Estimates, from a fitted model

For each compound: ML-estimated fundamental band gap [eV]; ML-estimated microhardness [gigapascals]
Be₁.₉₅Cu₀.₀₅GeO₄: 4.99, 13
B₂Mo(BaO₂)₆: 3.22, 4.6
GaP₀.₉₅Sb₀.₀₅: 2.10, 9
AlSbSeSn: 0.81, 1.9
Y₃InMnS₇: 1.96, 3.6
Si0.95V0.05O2 (P3221): 4.50, 13
Al₁.₂Ga₀.₈O₃ (No. 167): 7.01, 19
Zn₂ScSbO₆: 3.89, 9
BaTaHO₄: 4.41, 5.7
WS₁.₆Se₀.₄ (No. 194): 1.96, 6.1
Cd₂Ga₃SbSe₅: 1.78, 2.6
CsCd3.99Mg0.01Ga5Se12: 2.28, 2.3
HfTaN₃: 1.70, 17
LiAg₃FeS₄: 1.31, 1.6
Bi4Ba7S13: 1.54, 1.4
Ba₂SmNbS₂O₁₂: 4.01, 3.5
Na₂In₂SiSe₆: 2.64, 1.8
Y₂Te₄O₁₁: 3.69, 4.2
K₂Hg₃Sn₁.₇₅Ge₀.₂₅S₈ (No. 41): 2.42, 1.3
LiZn₂AlO₄: 4.79, 6.0
Cs₂Ge₂Hg₃O₈: 3.06, 2.9
CdGa₁.₉₉In₀.₀₁S₄: 3.45, 3.0
BAsS₄: 2.67, 1.9
Sb₁₀Pb₆S₂₁: 1.53, 0.67
I₀.₁Br₀.₉ (No. 194): 1.86, 0.55
Pr₆V₂S₅O₂₉: 3.16, 4.7
Na3Ge6C3N13: 3.89, 6.2
Si₃Sb₄O₁₂: 4.69, 7.0
AlIn₃N₄: 1.80, 10
Tl₂PdSe₈: 1.16, 0.9
Rb₇MgNbSiAs₆: 1.21, 2.1
LaCu₀.₉Ni₀.₁SO: 2.61, 3.9